| crystal | symmetry | case | functional | remark | formation energy with Fermi level in mid gap [eV] |
|---|---|---|---|---|---|
| C₆H₁₀N₂O₂ | P1̄ | vacant oxygen site, in the growth regime where the defect forms most readily | ML-r2SCAN with HSE06 band edges | further charges may be stable | 1.11 |